# Learned estimates of DFT results (not first-principles results)

ML-r2SCAN run on TiVInC (P-3m1) finished: estimated band-gap energy = 0.0 eV
ML-r2SCAN+rVV10 run on C18H14F4N2O2 (P-1) finished: estimated band-gap energy = 3.2 eV
ML-r2SCAN run on Sr3Ag9Ga2 (Immm) finished: estimated band-gap energy = 0.0 eV
ML-r2SCAN+rVV10 run on ScHgO3 (R3) finished: estimated band-gap energy = 0.7 eV
ML-r2SCAN run on K2Ca2BiAsO6 (P2_1) finished: estimated band-gap energy = 3.1 eV
ML-r2SCAN+rVV10 run on CsRb2InCl6 (R-3) finished: estimated band-gap energy = 4.5 eV
ML-r2SCAN+rVV10 run on Ba7SrSn4As8 (P-3m1) finished: estimated band-gap energy = 0.2 eV
ML-r2SCAN run on LiMgAlH6 (P6_3) finished: estimated band-gap energy = 3.9 eV
ML-r2SCAN run on PdZnB (P6/mmm) finished: estimated band-gap energy = 0.0 eV
ML-r2SCAN+rVV10 run on Hf2PNSe (P2_1/m) finished: estimated band-gap energy = 0.3 eV
ML-r2SCAN run on Na5B (Pmmm) finished: estimated band-gap energy = 0.0 eV
ML-vdW-DF3-opt2 run on niobium oxyphosphate (NbPO5) (C2) finished: estimated band-gap energy = 2.6 eV
ML-r2SCAN run on ScFeZn2 (R-3m) finished: estimated band-gap energy = 0.0 eV
ML-PBEsol run on Hf3N5 (P4/mmm) finished: estimated band-gap energy = 0.0 eV
ML-r2SCAN+rVV10 run on Ce2Sc6BiS12 (P6_3/m) finished: estimated band-gap energy = 0.0 eV
ML-r2SCAN run on YHf3TiRu5 (R3m) finished: estimated band-gap energy = 0.0 eV